HoMg (Cmcm, #63) was studied in ML-DFT-r2SCAN, where its interband ε2 at 1 eV equals 27.9.